Surrogate-model predictions

## monoclinic HfO2 in P21/c, substitutional La on the Hf site in the first coordination shell of substitutional Na on the Hf site
ML-estimated HSE06 results
remark: shallow levels aren't counted
E(-2/-4) − E_VBM: 2.14 eV

## α-Al2O3, Si replacing an Al atom next to substitutional Sr on the Al sublattice
ML-predicted HSE06 results
binding energy when E_F lies at mid-gap: 0.67 eV

## ZrO2 in P42/nmc, As_O-V_O pair, q = +1, tetragonal
estimated r2SCAN results
migration enthalpy: 2.21 eV

## wurtzite GaN in P63mc, nearest-neighbour configuration of one B atom in place of a host Ga atom and Na on the Ga sublattice
ML-estimated HSE06 results
binding energy of the pair in charge state -1: 0.78 eV